According to ML-r2SCAN meta-GGA, the Sc–Y antisite pair in Sc$_{3}$YO$_{6}$ [P2$_{1}$/m] (charge: 0) has a formation energy of a close antisite pair of 0.9 eV.
According to ML-r2SCAN meta-GGA, the Ti–Fe antisite pair in Fe$_{3}$Ti$_{3}$N [Fd$\bar{3}$m] (charge: 0) has a formation energy of a close antisite pair of 1.5 eV.
At the ML-r2SCAN meta-GGA level, Al and Ta on each other's sites in Ta3Al8 [C2/m] (charge: 0) shows a formation energy of a close antisite pair of 2.0 eV.
According to ML-r2SCAN meta-GGA, the Cu–Pt antisite pair in PtCu$_{2}$Lu$_{2}$Ba$_{3}$O$_{10}$ [C2/m] (charge: 0) has a formation energy of a close antisite pair of 1.3 eV.
According to ML-r2SCAN meta-GGA, the Al–Pt antisite pair in AlPt [P2$_{1}$3] (charge: 0) has a formation energy of a close antisite pair of 3.2 eV.
At the ML-r2SCAN+rVV10 level, the Cd–Zn antisite pair in Zn$_{3}$CdSe$_{4}$ [Pmn2$_{1}$] (charge: 0) shows a formation energy of a close antisite pair of 0.0 eV.
According to ML-r2SCAN meta-GGA, the Au–Ti antisite pair in Au$_{2}$Ti [I4/mmm] (charge: 0) has a formation energy of a close antisite pair of 1.9 eV.
At the ML-r2SCAN+U level, the Ca–Mn antisite pair in MnCaLa$_{2}$O$_{6}$ [R$\bar{3}$] (charge: 0) shows a formation energy of a close antisite pair of 3.1 eV.
According to ML-r2SCAN meta-GGA, the Al–In antisite pair in AlIn$_{7}$S$_{12}$ [C2/c] (charge: 0) has a formation energy of a close antisite pair of 0.1 eV.
According to ML-r2SCAN+rVV10, the S–Sc antisite pair in scandium sesquisulfide [R$\bar{3}$m] (charge: 0) has a formation energy of a close antisite pair of 6.6 eV.
According to ML-r2SCAN meta-GGA, Ge and Ba on each other's sites in BaGeO3 [Pnma] (charge: 0) has a formation energy of a close antisite pair of 5.6 eV.
At the ML-r2SCAN meta-GGA level, the Al–Tl antisite pair in AlTlP$_{2}$ [I$\bar{4}$3m] (charge: 0) shows a formation energy of a close antisite pair of 0.0 eV.
According to ML-r2SCAN meta-GGA, Mg and Pt on each other's sites in Pt2Mg [Pnma] (charge: 0) has a formation energy of a close antisite pair of 1.2 eV.
According to ML-r2SCAN meta-GGA, the Ni–Hg antisite pair in HgNiSc$_{2}$P [P4/mmm] (charge: 0) has a formation energy of a close antisite pair of 1.6 eV.
According to ML-r2SCAN meta-GGA, Zr and O on each other's sites in ZrW2O8 [P-3m1] (charge: 0) has a formation energy of a close antisite pair of 9.2 eV.
At the ML-r2SCAN meta-GGA level, Ir and Sn on each other's sites in IrSnSb [F-43m] (charge: 0) shows a formation energy of a close antisite pair of 2.6 eV.